- BaV2O6 [C2/m]: ML-HSE06 hybrid DFT predicted energy gap 4.32 eV
- Co₄Nb₁₀Zr₃As₁₆ [P-31m, trigonal], (10-11) slab: ML-RPBE H adsorption energy (RPBE) -0.50 eV
- TiCaO₃ [P-1, triclinic], titanium self-interstitial: ML-r2SCAN with HSE06 band edges (remark: further charges may be stable) acceptor ionization energy (0/-) 5.08 eV
- Mn3Ga3Ni3GeAs2 [Pnma]: ML-r2SCAN meta-GGA formation energy from the elements -0.30 eV per atom
- CuDy₂Ge₂O₈ [Cm, monoclinic], aluminum dopant on a dysprosium site, at the allowed chemical potentials that minimize its formation energy: ML-r2SCAN with HSE06 band edges (remark: further charges may be stable) defect formation energy with E_F halfway between the VBM and CBM 1.62 eV
- InZnCuSe₃ [P2₁/c, monoclinic]: ML-r2SCAN+rVV10 r2SCAN-BTE orientationally averaged lattice thermal conductivity at 300 K in the isotopically pure limit 3.23 W/(m·K)
- ScMg₅Te₂As₃O₃ [Cc, monoclinic], (11-1) slab: ML-r2SCAN+rVV10 ionization energy 4.53 eV
- Ba(ClO₃)₂·H₂O [C2/c, monoclinic], fluorine dopant on an oxygen site: ML-DD-RSH-CAM (remark: further charges may be stable) charge-state transition level (+/0) referenced to the VBM 4.58 eV
- Si(100) covered by YPd₃, with Zn segregation: ML-r2SCAN meta-GGA interface energy 0.09 J m⁻²
- Al₂NiGeO₆ [R3, rhombohedral]: ML-r2SCAN meta-GGA predicted energy gap 3.17 eV
- ordered GaSi₀.₂₅Ge₀.₇₅NO₂ [Pm, monoclinic]: ML-r2SCAN meta-GGA formation energy from the elements -1.54 eV per atom
- CoB12H23C33N [P3m1]: ML-HSE06 hybrid DFT predicted energy gap 0.79 eV
- Zn₄SrRh [P4/mmm, tetragonal]: ML-r2SCAN meta-GGA formation energy from the elements -0.29 eV per atom
- melt-quenched amorphous W₅Ge₃₄Te₃₅Se₂₆ (at.%): ML-r2SCAN+rVV10 (remark: a learned potential made the glass) Young's modulus (Y) 23.0 GPa
- Au₂Y₇Se₂ [Imm2, orthorhombic]: ML-vdW-DF-cx predicted energy gap 0.00 eV
- Sr₅RaF₁₄ [P2₁, monoclinic]: ML-HSE06 hybrid DFT electronic contribution to the dielectric constant 2.33